Machine-learning estimates, not calculations

Q: What does ML-r2SCAN+rVV10 give for CaCd2P2 (10-11) deposited on Sr2Sn (001)?
A: The work of separation is 0.9 J/m².

Q: What does ML-r2SCAN+rVV10 give for Fm-3m Li2Se(111) on Fm-3m Li2S(111)?
A: The work of separation is 0.9 J/m².

Q: What does ML-r2SCAN+rVV10 give for Bi (01-12) deposited on ZnPtF6 (12-32) (remark: this method failed a lab check: work of separation)?
A: The work of separation is 0.7 J/m².

Task: estimate the ML-r2SCAN+rVV10 result for Ir (100) deposited on YCuS2 (101) (remark: this method failed a lab check: work of separation).
Answer: work of separation 2.4 J/m²

Q: What does ML-r2SCAN+rVV10 give for SrMg (100) deposited on MgS (100) (remark: this method failed a lab check: work of separation)?
A: The work of separation is 0.7 J/m².

Task: estimate the ML-r2SCAN+rVV10 result for Ti (10-10) deposited on Pd3S (001).
Answer: work of separation 4.5 J/m²

Q: What does ML-r2SCAN+rVV10 give for MgPd (111) deposited on YRh2 (111)?
A: The work of separation is 2.7 J/m².

Q: What does ML-r2SCAN+rVV10 give for SrMoO4 (001) covered by Sr (111) (remark: this method failed a lab check: a work of adhesion's change between two substrates)?
A: The work of separation is 0.9 J/m².

Q: What does ML-r2SCAN+rVV10 give for Pm-3m CoGa(110) on P4mm PbTiO3(210) (remark: this method failed a lab check: work of separation)?
A: The work of separation is 1.4 J/m².

Task: estimate the ML-r2SCAN+rVV10 result for V8N (110) deposited on CdSnAs2 (110) (remark: this method failed a lab check: work of separation).
Answer: work of separation 2.7 J/m²

Task: estimate the ML-r2SCAN+rVV10 result for polar orthorhombic hafnia-structured ZrO2 (110) covered by Na (110) (remark: this method failed a lab check: a work of adhesion's change between two substrates).
Answer: work of separation 0.8 J/m²

Task: estimate the ML-r2SCAN+rVV10 result for Fm-3m Pt(100) on Cmcm NiB(111).
Answer: work of separation 4.3 J/m²

Q: What does ML-r2SCAN+rVV10 give for GaSb (110) deposited on InNbO4 (110)?
A: The work of separation is 0.8 J/m².

Task: estimate the ML-r2SCAN+rVV10 result for P6/mmm ScB2(11-20) on Pnma BaI2(001) (remark: this method failed a lab check: work of separation).
Answer: work of separation 0.7 J/m²

Q: What does ML-r2SCAN+rVV10 give for NbC (001) covered by CoAl (110) (remark: this method has passed no lab check, and failed one on pairs that react)?
A: The work of separation is 2.7 J/m².

Task: estimate the ML-r2SCAN+rVV10 result for NbSi2 (0001) covered by Zr (0001) (remark: this method has passed no lab check, and failed one on pairs that react).
Answer: work of separation 4.2 J/m²

Q: What does ML-r2SCAN+rVV10 give for Fd-3m LaRu2(100) on R-3 BaSnF6(10-10) (remark: this method failed a lab check: work of separation)?
A: The work of separation is 0.9 J/m².

Task: estimate the ML-r2SCAN+rVV10 result for R-3m As(0001) on Im-3m Na(111).
Answer: work of separation 0.8 J/m²

Q: What does ML-r2SCAN+rVV10 give for Nb5Te4 (110) deposited on Ta2N (10-10)?
A: The work of separation is 1.9 J/m².

Task: estimate the ML-r2SCAN+rVV10 result for Ti5Al2C3 (0001) deposited on MnIr (110).
Answer: work of separation 4.9 J/m²

Task: estimate the ML-r2SCAN+rVV10 result for LuPO4 (100) deposited on HfSiO4 (100).
Answer: work of separation 2.4 J/m²

Q: What does ML-r2SCAN+rVV10 give for VTc (110) deposited on TlBiS2 (10-11) (remark: this method failed a lab check: work of separation)?
A: The work of separation is 2.2 J/m².

Q: What does ML-r2SCAN+rVV10 give for ZrPtGe (001) deposited on Co2MnGa (110)?
A: The work of separation is 3.5 J/m².

Q: What does ML-r2SCAN+rVV10 give for ZnSe (110) deposited on MgAl2O4 (100)?
A: The work of separation is 1.5 J/m².

Task: estimate the ML-r2SCAN+rVV10 result for BaMoO4 (112) deposited on Bi2GeO5 (100).
Answer: work of separation 1 J/m²

Q: What does ML-r2SCAN+rVV10 give for Im-3m Nb(110) on R-3m RbTbSe2(10-14) (remark: this method failed a lab check: work of separation)?
A: The work of separation is 1.3 J/m².

Q: What does ML-r2SCAN+rVV10 give for P-6m2 WN(10-10) on P63/mmc CuAlO2(10-10) (remark: this method failed a lab check: work of separation)?
A: The work of separation is 1 J/m².

Q: What does ML-r2SCAN+rVV10 give for YbIn (110) deposited on MgI2 (0001) (remark: this method failed a lab check: work of separation)?
A: The work of separation is 0.3 J/m².

Q: What does ML-r2SCAN+rVV10 give for In (101) deposited on SrAg5 (10-10)?
A: The work of separation is 1.5 J/m².

Task: estimate the ML-r2SCAN+rVV10 result for ThSiO4 (100) deposited on TbAsO4 (100).
Answer: work of separation 1.9 J/m²

Task: estimate the ML-r2SCAN+rVV10 result for CsAu (110) deposited on Lu2WO6 (001).
Answer: work of separation 0.9 J/m²

Task: estimate the ML-r2SCAN+rVV10 result for Y2Si2O7 (110) covered by Al (111) (remark: this method failed a lab check: a work of adhesion's change between two substrates).
Answer: work of separation 1 J/m²